Estimated by a model fitted to DFT

crystal; space group; case; functional; remark; result
α-Al2O3; R-3c; La in place of one Al atom paired with a P_O substitution; ML-predicted HSE06; -; binding energy (positive if they attract) (La_Al(0) + P_O(+5) → La_Al–P_O(+5)) 2.2 eV
CdTe; -; In_int [+1], zinc-blende; estimated HSE06; -; migration barrier 0.89 eV
WC-type TaN; -; Mg_N–V_N pair; ML-r2SCAN; -; kinetic barrier to long-range diffusion 4.69 eV
beta-Ga2O3; C2/m; nearest-neighbour pair of a single Li atom replacing Ga and the Ga vacancy; ML-predicted HSE06; -; energy gain upon Li_Ga(-2) + v_Ga(-3) → Li_Ga–v_Ga(-5) -1.68 eV
diamond; -; Cr interstitial next to interstitial Li; ML-estimated HSE06; shallow levels aren't counted; transition level above valence band (+3/+2) 0.52 eV
YOF; -; interstitially diffusing Bi carrying total charge -1, rhombohedral; ML-predicted HSE06; -; migration barrier 1.34 eV
wurtzite GaN; -; interstitial F next to the As-on-N substitution; ML-HSE06; -; binding energy for all-neutral constituents 0.71 eV
crystalline InGaZnO4, with Ga and Zn ordered in rows; -; As_In-Y_In complex; surrogate HSE06; -; neutral binding energy 0.2 eV
monoclinic ZrO2; -; O vacancy beside Cu at a Zr site; ML-HSE06; -; binding energy (Fermi level at the host's own trapped hole's level) 0.77 eV
ZnSe; -; As in interstitial configuration, q = +1, zinc-blende; ML-HSE06; -; long-range migration barrier 0.55 eV
4H-SiC; -; Ag on Si's site next to S on C's site; surrogate HSE06; -; pair binding energy at total charge +1 1.83 eV
zinc-blende GaP; F-43m; silicon replacing a gallium atom beside bromine substituting for phosphorus; surrogate HSE06; -; energy gain upon Br_P(+1) + Si_Ga(+1) → Br_P–Si_Ga(+2) -0.42 eV